{"formula": "BeIn2B3NO7", "sg": "C2/m", "xc": "ML-r²SCAN", "electron Frohlich coupling": 1.79}